Estimated by a model fitted to DFT

{"compound": "4H-SiC", "space_group": "P63mc", "system": "P on C's site next to a vacancy of C", "method": "surrogate HSE", "pair binding energy (energy cost of separating the pair) for P_C[1+] + V_C[2+] ⇌ (P_C-V_C)[3+] [eV]": -0.5}
{"compound": "wurtzite GaN", "space_group": "P63mc", "system": "As on N's site next to interstitial Mn", "method": "estimated HSE", "pair binding energy (energy cost of separating the pair) for As_N[0] + Mn_i[2+] ⇌ (As_N-Mn_i)[2+] [eV]": 0.35}
{"compound": "monoclinic HfO2", "system": "N–vacancy complex (N_O–V_O)", "method": "ML-estimated HSE", "pair binding energy (energy cost of separating the pair) for N_O[4+] + V_O[2+] ⇌ (N_O-V_O)[6+] [eV]": -1.09}
{"compound": "alpha-Al2O3", "space_group": "R-3c", "system": "Ti on Al's site next to interstitial Cu", "method": "estimated HSE", "pair binding energy (energy cost of separating the pair) for p-type limit, EF = Ev [eV]": -1.2}
{"compound": "β-Ga2O3", "space_group": "C2/m", "system": "Fe substituting for Ga paired with an interstitial vanadium atom", "method": "ML-HSE", "remark": "shallow levels aren't counted", "(2+/3+) charge transition level below the CBM [eV]": 2.53}
{"compound": "wurtzite AlN", "system": "Ba–Cl complex (Ba_Al–Cl_i)", "method": "ML-HSE", "pair binding energy (energy cost of separating the pair) for Ba_Al[1+] + Cl_i[1+] ⇌ (Ba_Al-Cl_i)[2+] [eV]": 0.44}
{"compound": "baddeleyite (ZrO2)", "system": "Ga–S complex (Ga_Zr–S_O)", "method": "ML-predicted HSE", "pair binding energy (energy cost of separating the pair) for Fermi level at the host's own trapped hole's level [eV]": 2.42}
{"compound": "ordered zinc blende InGaAs2", "system": "B interstitial migration, charge state -1", "method": "ML-estimated r²SCAN", "migration barrier [eV]": 0.96}
{"compound": "diamond cubic Si", "space_group": "Fd-3m", "system": "interstitial Cu next to interstitial Fe", "method": "ML-HSE", "remark": "shallow levels aren't counted", "(0/1+) charge transition level above the VBM [eV]": 0.92}
{"compound": "rock salt MgO", "system": "F–Fe complex (F_O–Fe_i)", "method": "ML-estimated HSE", "remark": "shallow levels aren't counted", "(0/1+) charge transition level below the CBM [eV]": 0.2}
{"compound": "HfZrO4", "space_group": "Pc", "system": "Co–H complex (Co_i–H_i), ordered alloy", "method": "ML-estimated HSE", "remark": "shallow levels aren't counted", "(3+/4+) charge transition level above the VBM [eV]": 1.4}
{"compound": "rutile SnO2", "space_group": "P42/mnm", "system": "N on O's site next to Y on Sn's site", "method": "ML-estimated HSE", "pair binding energy (energy cost of separating the pair) for N_O[4+] + Y_Sn[1-] ⇌ (N_O-Y_Sn)[3+] [eV]": 2.13}